# Approximate values from a learned model for materials that may not exist (not simulated directly)

ML-r2SCAN run on Nb13Ge3 in Pm-3m, cubic, neutral Nb vacancy defect, Nb-rich finished: change in net magnetic moment = 0.00 μ_B
ML-r2SCAN run on In3Co19NiTeO30 in P-1, triclinic, neutral In vacancy defect, In-rich finished: change in net magnetic moment = 0.74 μ_B